Approximate values: calculated results with some random noise added.

For In interstitial migration in titanium dioxide (P4$_{2}$/mnm, No. 136, rutile, q = +3) (remark: In r2SCAN a form with the displaced host atom further from the guest, or the host further rearranged, lies up to 0.5 eV below the lowest compact form), the three-dimensional migration energy at the approximate r²SCAN level of theory is 1.2 eV.
The approximate HSE three-dimensional migration energy for H interstitial migration in silicon (Fd-3m, No. 227, diamond-cubic, q = -1) is about 0.05 eV.
Based on approximate r²SCAN, the three-dimensional migration energy for Ga interstitial migration in yttrium oxide (Ia-3, No. 206, bixbyite, q = +1) is estimated at 0.61 eV.
Here the three-dimensional migration energy for Zr interstitial migration in lanthanum aluminate (R-3c, No. 167, rhombohedral, q = +4) (remark: In r2SCAN a form with the displaced host atom further from the guest, or the host further rearranged, lies up to 0.5 eV below the lowest compact form) is given by approximate HSE as about 2.7 eV.
Using approximate HSE, we find that the three-dimensional migration energy for Pd migration by the interstitial mechanism in In2O3 (Ia-3, bixbyite, charge +2, unpaired electrons: 2) (remark: The lowest form's or the saddle's largest moves, in the smaller cell and then in HSE06, add up to over 0.8 Å, so HSE06's value is less sure; If the spin changes on the way, to 0 unpaired electrons, the barrier in r2SCAN could be as low as 1.35 eV; If the spin changes on the way, to 0 unpaired electrons, the barrier in HSE06 could be as low as 1.25 eV) is about 1.5 eV.
In this work, the migration barrier within the (0 0 1) plane for B interstitial migration in disilicon dinitride oxide (Cmc2$_{1}$, No. 36, orthorhombic, q = -1) at the approximate HSE level is about 3.13 eV.
